Machine-learning estimates, not calculations

I4/mcm Mo5Ge3(110) on I4/mcm W2B(211); estimated r²SCAN+rVV10; work of separation: 4.74 J/m²